Estimated by a model fitted to DFT

rock-salt NaH(100) with a tetragonal Ti5Se4(110) overlayer
functional: estimated r2SCAN+rVV10
remark: this method failed a lab check: work of separation
work of separation W_sep: 0.77 J/m^2

orthorhombic SrBi2Ta2O9(100) with a cubic Ir(110) overlayer
functional: estimated r2SCAN+rVV10
remark: this method failed a lab check: work of separation
work of separation W_sep: 2.37 J/m^2

P-3m1 CaZn2P2(0001) on P63/mmc ScAl3C3(0001)
functional: estimated r2SCAN+rVV10
work of separation W_sep: 1.99 J/m^2

P6422 TaSi2(10-10) on R-3m NaHoS2(10-14)
functional: estimated r2SCAN+rVV10
remark: this method failed a lab check: work of separation
work of separation W_sep: 1.27 J/m^2

tetragonal TeO2(100) with an orthorhombic Pt3Ge2(101) overlayer
functional: estimated r2SCAN+rVV10
remark: this method failed a lab check: work of separation
work of separation W_sep: 0.6 J/m^2

cubic Pd3Sn(111) with a rhombohedral Ni3C(01-12) overlayer
functional: estimated r2SCAN+rVV10
work of separation W_sep: 3.36 J/m^2

corundum-type Mg4Nb2O9(0001) with a cubic LaPd3(111) overlayer
functional: estimated r2SCAN+rVV10
remark: this method failed a lab check: work of separation
work of separation W_sep: 1.31 J/m^2

cubic CsBr(110) with a body-centered tetragonal In(110) overlayer
functional: estimated r2SCAN+rVV10
remark: this method failed a lab check: work of separation
work of separation W_sep: 0.29 J/m^2

tetragonal MnGa(001) with a fcc Ag(110) overlayer
functional: estimated r2SCAN+rVV10
work of separation W_sep: 2.7 J/m^2

rhombohedral Ca2Pt3O8(0001) with a trigonal Ta2C(01-11) overlayer
functional: estimated r2SCAN+rVV10
remark: this method failed a lab check: work of separation
work of separation W_sep: 4.09 J/m^2

cubic ZrN(100) with a hexagonal Mg(10-11) overlayer
functional: estimated r2SCAN+rVV10
work of separation W_sep: 1.45 J/m^2

rhombohedral Ni3C(11-23) with a cubic MgAg(110) overlayer
functional: estimated r2SCAN+rVV10
work of separation W_sep: 2.94 J/m^2